{"formula": "Cu(Bi) alloy at 550 K", "xc": "ML-r²SCAN", "Gibbs energy of GB segregation [eV]": -1.04}
{"formula": "Ag(Tl) alloy at 750 K", "xc": "ML-r²SCAN", "Gibbs energy of GB segregation [eV]": -0.23}
{"formula": "Se in an hcp Co matrix (T = 900 K)", "xc": "ML-r²SCAN", "Gibbs energy of GB segregation [eV]": -0.69}
{"formula": "Ir(Br) alloy at 800 K", "xc": "ML-r²SCAN", "Gibbs energy of GB segregation [eV]": -1.74}